Learned estimates of DFT results for real and hypothetical materials (not first-principles results):

cadmium uranate [Cmmm]; ML-HSE; estimated bandgap energy 3.74 eV
Li$_2$AuSb [F$\bar{4}$3m]; ML-HSE; estimated bandgap energy 0.05 eV
monoclinic Tl₂USe₃ [C2/m, monoclinic]; ML-HSE; estimated bandgap energy 1.84 eV
CaNiTe [F-43m]; ML-HSE; estimated bandgap energy 0.90 eV